Surrogate-model predictions

Calculations on interstitial K next to interstitial vanadium (V, which isn't a vacancy) in α-quartz SiO2 in P3221 with ML-HSE06 yield an E_bind (energy released on pairing) for (K_i–vanadium_i)⁻ from K_i⁻ + vanadium_i⁰ of 1.06 eV.